About these data: all values are estimated by a machine-learned model of the named method and are neither calculated nor measured. Some random noise has been added.

At the ML-estimated r2SCAN level, the segregation energy for amorphous Ga₂O₃ on Si(100) with the tungsten interstitial at the interface (remark: an idealized interface; a learned potential made the glass) is -0.13 eV.
The relaxed interfacial work of separation that ML-estimated r2SCAN+rVV10 assigns to a film of Au(001) on ζ-Fe2N-structured W₂C(101) with 5.9e14 atoms/cm² of hydrogen at the interface (remark: this method has passed no lab check, and failed one on pairs that react) is 2.1 J/m^2.
Density functional theory with ML-estimated r2SCAN+rVV10 puts the relaxed work of separation (impurity left on the energetically preferred surface) for the TiN(001)/FeSi-structured CoSi(110) stack with nitrogen at an areal density of 13.8 nm^-2 between the layers (remark: this method has passed no lab check, and failed one on pairs that react) at 0.8 J/m^2.
In this work, the pairing energy (neutral defects, positive = bound) for a complex of a C-on-Si substitution and the Mn interstitial in zircon-type ZrSiO4 at the ML-estimated HSE06 level is about 1.39 eV.
